Values estimated by a neural network for known or invented materials

formula  symmetry  method  remark  result
MgZrTi2N  P4/mmm  ML-r2SCAN  -  energy of formation -0.77 eV/atom
β-AlGaO3/β-Al0.5In0.25Ga1.25O3, coherently strained to (001)-oriented β-AlIn0.25Ga0.75O3  -  an ML model of a dielectric-dependent hybrid with spin–orbit coupling  this method failed a lab check  electron barrier from the first layer into the second -0.75 eV
Ru8CuSb2  Pc  ML-r2SCAN  -  energy of formation 0.07 eV/atom
Ca4Y2Zn7PdRh8  R3m  ML-r2SCAN  -  plasma frequency 3.05 eV
β-Al1.5In0.5O3/β-Al1.25In0.25Ga0.5O3, coherently strained to (001)-oriented β-Al0.75Ga1.25O3  -  an ML model of a dielectric-dependent hybrid with spin–orbit coupling  this method failed a lab check  electron barrier from the first layer into the second -0.12 eV
zinc selenite  Pnma  ML-r2SCAN  -  mean lattice thermal conductivity with one isotope of each element at 300 K by the Boltzmann equation in r2SCAN 2.16 W/(m K)
MnTi(PO4)2  P21/m  ML-HSE06  -  predicted band gap 2.68 eV
Cs28Rb4PdPt7S8  P-1  ML-r2SCAN+rVV10  without LO-TO splitting  top optical phonon 217 cm-1